| Compound | Method | Remark | Work of separation [J/m²] |
|---|---|---|---|
| stack of two CoNbTe4 monolayers | ML-r2SCAN+rVV10 | this method failed a lab check | 0.37 |